Calculated results with some random noise added

* MgO, sodium interstitial migration, charge state +1: approximate r2SCAN migration barrier (in all three dimensions) 0.71 eV